Machine-learning estimates, not calculations

| Formula | Functional | Remark | Work of separation [J/m²] |
|---|---|---|---|
| Pm-3m ScPt3(111) on P-3m1 Sc2C(10-10) | ML-r²SCAN+rVV10 | - | 2.7 |
| CaCd$_{2}$As$_{2}$(10$\bar{1}$1) (P$\bar{3}$m1) with a HfO$_{2}$(10$\bar{1}$) (P2$_{1}$/c) overlayer | ML-r²SCAN+rVV10 | - | 0.9 |
| PtAl(111) (P2$_{1}$3) with a Fe$_{3}$Si(111) (Fm$\bar{3}$m) overlayer | ML-r²SCAN+rVV10 | - | 4.9 |
| Ni(001)/B-terminated ReB$_{2}$(0001) interface | ML-r²SCAN+rVV10 | this method has passed no lab check, and failed one on pairs that react | 4.5 |
| AuBr(001) (P4$_{2}$/ncm) with a ZnSe$_{2}$(100) (Pa$\bar{3}$) overlayer | ML-r²SCAN+rVV10 | - | 0.2 |
| P63/mmc Er(0001) on Pmmn CuTe(001) | ML-r²SCAN+rVV10 | - | 2.2 |
| Mo$_{2}$GaC(0001) (P6$_{3}$/mmc) with a La(100) (Fm$\bar{3}$m) overlayer | ML-r²SCAN+rVV10 | - | 3.3 |
| R-3m CsICl2(10-11) on I4/mmm Th2N2Te(103) | ML-r²SCAN+rVV10 | - | 1.4 |
| Ca(100) (Fm$\bar{3}$m) with a SrHg(100) (Pm$\bar{3}$m) overlayer | ML-r²SCAN+rVV10 | - | 1.8 |
| GaF$_{3}$(10$\bar{1}$4) (R$\bar{3}$c) with a BaSe(100) (Fm$\bar{3}$m) overlayer | ML-r²SCAN+rVV10 | - | 0.8 |
| TiSe$_{2}$(0001) (P$\bar{3}$m1) with a Co$_{2}$Si(100) (Pnma) overlayer | ML-r²SCAN+rVV10 | - | 1.8 |
| La$_{2}$O$_{3}$(0001) (P$\bar{3}$m1) with a Hf$_{3}$AlN(001) (Cmcm) overlayer | ML-r²SCAN+rVV10 | this method failed a lab check: work of separation | 1.7 |